Rough figures, taken from calculations and perturbed at random

{"formula": "wurtzite gallium mononitride", "sg": "P63mc, #186", "case": "Fe_{Ga}–P_{N} center", "xc": "approximate HSE06", "association energy (p-type limit, EF = Ev, positive means attraction) [eV]": 0.49}
{"formula": "α-Al2O3", "sg": "R-3c", "case": "Cl on O's site next to interstitial O", "xc": "approximate HSE06", "association energy (EF = Ev + Eg/2, positive means attraction) [eV]": 0.65}
{"formula": "4H-carborundum", "sg": "P63mc, #186", "case": "N_{C}–Sc_{Si} center", "xc": "approximate HSE06", "association energy (N_{C}^+1 + Sc_{Si}^-1 -> (N_{C}-Sc_{Si})^0, positive means attraction) [eV]": 1.45}
{"formula": "wurtzite aluminium nitride", "case": "Li_{Al}–Li_{Al} center", "xc": "approximate HSE06", "remark": "Li_Al–Li_Al(-4) may not be converged; Li_Al–Li_Al can rearrange into a lower defect", "association energy (Li_{Al}^-2 + Li_{Al}^-2 -> (Li_{Al}-Li_{Al})^-4, positive means attraction) [eV]": -2.16}
{"formula": "monoclinic hafnium dioxide", "case": "S_{O}–S_{O} center", "xc": "approximate HSE06", "remark": "a level of S_O–S_O may be missing", "association energy (S_{O}^+2 + S_{O}^+2 -> (S_{O}-S_{O})^+4, positive means attraction) [eV]": 0.49}
{"formula": "monoclinic ordered Hf0.5Zr0.5O2", "sg": "Pc, #7", "case": "Mg_{Hf}–Mg_{Hf} center, long-range-ordered alloy", "xc": "approximate HSE06", "remark": "the host may rearrange around Mg_Hf–Mg_Hf(-2)", "association energy (Mg_{Hf}^-1 + Mg_{Hf}^-1 -> (Mg_{Hf}-Mg_{Hf})^-2, positive means attraction) [eV]": 1.49}
{"formula": "rutile (titanium(IV) oxide)", "case": "V_{O}–V_{Ti} center", "xc": "approximate HSE06", "remark": "sensitive to the host's soft mode; the host may rearrange around v_O–v_Ti(+2); a lower state of v_O–v_Ti(+2) may be missing; the host may rearrange around v_Ti(0)", "association energy (Fermi level at the host's own trapped hole's level, positive means attraction) [eV]": 0.29}
{"formula": "bixbyite indium sesquioxide", "sg": "Ia-3, #206", "case": "V_{In}–V_{O} center", "xc": "approximate HSE06", "remark": "the host may rearrange around v_In–v_O(+2)", "association energy (V_{In}^0 + V_{O}^+2 -> (V_{In}-V_{O})^+2, positive means attraction) [eV]": 1.31}
{"formula": "hafnon (hafnium(IV) silicate)", "case": "La_{Hf}–H_{i} center", "xc": "approximate HSE06", "association energy (La_{Hf}^-1 + H_{i}^-1 -> (La_{Hf}-H_{i})^-2, positive means attraction) [eV]": -0.15}
{"formula": "low quartz (silicon(IV) oxide)", "case": "Mg_{Si}–Zr_{Si} center", "xc": "approximate HSE06", "association energy (n-type limit, EF = Ec, positive means attraction) [eV]": -0.11}
{"formula": "beta-trisilicon tetranitride", "case": "Al_{Si}–Al_{Si} center", "xc": "approximate HSE06", "association energy (Al_{Si}^-1 + Al_{Si}^-1 -> (Al_{Si}-Al_{Si})^-2, positive means attraction) [eV]": -0.43}